crystal & symmetry & theory & elastic stiffness constant C13 [GPa] \\
\hline
orthorhombic Sn₄Y₃Ca₃ & Amm2 & ML-r²SCAN & 28 \\